# Learned estimates of DFT results for possibly hypothetical materials (not calculations)

- Mg3In2S6 in #156: ML-r²SCAN+rVV10 predicted band gap 1.23 eV
- Ba2Ga6O11 in #58: an ML model of a calculation of effective masses (r²SCAN on HSE06's structure, without spin-orbit coupling) mean hole mass 9.7 mₑ
- YPdSn2S4 in #146: ML-r²SCAN bulk modulus 53 GPa
- YScTc5Ir5 in #160: ML-r²SCAN shear modulus 86 GPa